Estimates for ideal, clean interfaces

Pnma BaCO3(001) on I41/a BaAu2O4(100) | ML-estimated r2SCAN+rVV10 | separation work: 0.8 J/m²
marcasite-type CuSe$_2$(010)/fluorite-type HgF$_2$(111) interface | ML-estimated r2SCAN+rVV10 (remark: this method failed a lab check: work of separation) | separation work: 0.74 J/m²
interface between Ag(111) and B-terminated YB$_2$(0001) | ML-estimated r2SCAN+rVV10 (remark: this method has passed no lab check, and failed one on pairs that react) | ideal work of separation (W$_{sep}$): 3.05 J/m²
C15 ScNi$_2$(110)/cubic V$_3$Sn(100) interface | ML-estimated r2SCAN+rVV10 | separation work: 4.13 J/m²